* rhombohedral ordered ZnTe0.5Se0.5 (space group R3m), N_Te: ML-r2SCAN+rVV10 with HSE06 band edges (remark: further charges may be stable) transition level below conduction band (0/-1) 1.50 eV
* ZrW2O8 (space group P213), interstitial H: ML-HSE06 (remark: further charges may be stable) transition level below conduction band (0/-1) 0.66 eV
* LiIn5S8 (space group F-43m), Cr on In's site: ML-HSE06 (remark: further charges may be stable) transition level below conduction band (0/-1) 0.06 eV
* BaGa4O7 (space group Pnma), O vacancy: ML-HSE06 (remark: further charges may be stable) transition level below conduction band (0/-1) 0.05 eV
* rhombohedral InBaPSe (space group R3m), Ba_In: ML-HSE06 (remark: further charges may be stable) transition level below conduction band (0/-1) 1.08 eV
* rhombohedral SrSiF6 (space group R-3m), V_F: ML-HSE06 (remark: further charges may be stable) transition level below conduction band (0/-1) 2.64 eV
* Te2O3Cl2 (space group P-1), interstitial Te: ML-HSE06 (remark: further charges may be stable) transition level below conduction band (0/-1) 1.23 eV
* monoclinic Ga2SeS2 (space group Cc), Se_Ga: ML-r2SCAN+rVV10 with HSE06 band edges (remark: further charges may be stable) transition level below conduction band (0/-1) 1.59 eV